Calculated results with some random noise added

## monoclinic ZrO2, Ga on Zr's site next to Hf on Zr's site
approximate HSE06 results
remark: the host may rearrange around Ga_Zr–Hf_Zr(+1)
+1/0 transition level relative to the CBM (downward): 4.93 eV

## InGaZnO4 in P2/m, nearest-neighbour configuration of the Hf_In substitutional defect and a single O vacancy, an ordered alloy
approximate HSE06 results
ε(+3/+1) above the valence band maximum: 2.61 eV

## Hf0.5Zr0.5O2 in hafnia's polar orthorhombic form, with Hf and Zr in alternate (001) planes, Al on the Zr sublattice adjacent to the N_O substitutional defect
approximate HSE06 results
pair binding energy at total charge +1: 1.36 eV

## monoclinic HfO2, Nb_Hf-O_i pair
approximate HSE06 results
CBM-referenced depth of ε(-1/-2): 2.02 eV

## α-Al2O3, first-neighbour pair formed by Zr on the Al sublattice and an interstitial H atom
approximate HSE06 results
E_B (neutral): 3.65 eV

## α-quartz SiO2, interstitial H next to interstitial H
approximate HSE06 results
remark: H_i–H_i(+2) is lower with its parts further apart
pair binding energy (H_i(+1) + H_i(+1) → H_i–H_i(+2)): -1.34 eV

## hexagonal La2O3, N_O-N_O pair
approximate HSE06 results
remark: a level of N_O–N_O may be missing
binding energy in the neutral charge state: 0.84 eV

## SiC in P63mc, migration of interstitial tantalum, 4H, charge 0, unpaired electrons: 1
approximate HSE06 results
migration barrier (within the (0 0 1) plane): 2.02 eV

## h-BN in P63/mmc, complex of substitutional N on the B sublattice and a H atom at an interstitial site
approximate HSE06 results
remark: the host may rearrange around N_B(-1)
binding energy (positive if they attract) (N_B(-1) + H_i(-1) → N_B–H_i(-2)): 1.77 eV

## GaAs, Te_As–V_As pair [+2], zinc-blende
approximate r2SCAN results
remark: The guest and the vacancy have formal charges of one sign, so they may repel, and be kept together only by the definition; The lowest form's or the saddle's largest moves, in the smaller cell and then in HSE06, add up to over 0.8 Å, so HSE06's value is less sure
hopping barrier for long-range diffusion (in all three dimensions): 2.68 eV

## wurtzite AlN in P63mc, first-neighbour pair formed by the V_Al defect and substitutional Hf on the Al site
approximate HSE06 results
remark: v_Al can rearrange into a lower defect
charge-conserving binding energy for Hf_Al(+1) + v_Al(-1) → Hf_Al–v_Al(0): 1.45 eV

## bixbyite Y2O3, complex of substitutional nitrogen on the oxygen sublattice and silicon at an yttrium site
approximate HSE06 results
energy gain upon N_O(+3) + Si_Y(+1) → N_O–Si_Y(+4): 1.73 eV